# Output of a DFT surrogate (not calculations)

| compound | method | remark | E [GPa] |
|---|---|---|---|
| melt-quenched amorphous Ag25Te7Se25S43 (at.%) | ML-r²SCAN+rVV10 | a learned potential made the glass | 27 |
| amorphous Si22Te21Sb57 | ML-r²SCAN+rVV10 | a learned potential made the glass | 30 |
| melt-quenched amorphous (SiO2)0.75(B2O3)0.175(P2O5)0.075 | ML-r²SCAN+rVV10 | a learned potential made the glass | 50 |
| amorphous H54B19N22C5 at 1.897 g/cm³ | ML-r²SCAN+rVV10 | a learned potential made the glass | 112 |